| crystal | symmetry | method | remark | predicted electronic band gap [eV] |
|---|---|---|---|---|
| LaScFe3Si4Ru3 | Pm | ML-DFT-r2SCAN | - | 0.0 |
| C13H12ClNPd | P-1 | ML-r2SCAN+rVV10 | - | 2.5 |
| SrAgScS3 | C2/m | ML-DFT-r2SCAN | - | 0.8 |
| Cu2InAlTe4 | I-4 | ML-TASK | - | 1.4 |
| Lu3PdAl3Ge2 | R3m | ML-r2SCAN+rVV10 | - | 0.0 |
| Mn3Tl4Rh3S4 | Pmma | ML-DFT-r2SCAN | - | 0.0 |
| ScRe4Ge2 | P42/mnm | ML-r2SCAN+rVV10 | - | 0.0 |
| Bi2Se | Pmmn | ML-optB86b-vdW | - | 0.0 |
| Ho14Sc28Zn7Ga10Ni17 | R-3m | ML-DFT-r2SCAN | 4f levels left out | 0.0 |
| Sc16Al4In2Ni7Pt | P4/mmm | ML-DFT-r2SCAN | - | 0.0 |
| SrCu2S4 | P42/mnm | ML-DFT-r2SCAN | - | 0.0 |
| Ra4SeS3 | Cmmm | ML-r2SCAN+rVV10 | - | 2.6 |
| As5Si2Te2 | Cmce | ML-r2SCAN+rVV10 | - | 0.1 |
| LiGa2F6 | P42/mnm | ML-DFT-r2SCAN | - | 0.0 |
| Zr6FeGe | Pmma | ML-DFT-r2SCAN | - | 0.0 |
| Pd3PtB | Immm | ML-DFT-r2SCAN | - | 0.0 |
| Sc10AlCoRu6Au3 | P6/mmm | ML-DFT-r2SCAN | - | 0.0 |
| Y6Sb2TeO3 | C2/m | ML-r2SCAN+rVV10 | - | 0.0 |
| Sr5Ta4O15 | P-3m1 | ML-DFT-r2SCAN | - | 3.6 |
| Hf3Cd3BiP3 | P4mm | ML-r2SCAN+rVV10 | - | 0.0 |
| ScAlMoN4 | R-3m | ML-DFT-r2SCAN | - | 1.3 |
| Mg3Ga9Ni2Pd3 | Immm | ML-r2SCAN+rVV10 | - | 0.0 |
| TiZr5O12 | Fmmm | ML-DFT-r2SCAN | - | 3.1 |
| C15H13BrCl2N2O3 | P-1 | ML-r2SCAN+rVV10 | - | 2.8 |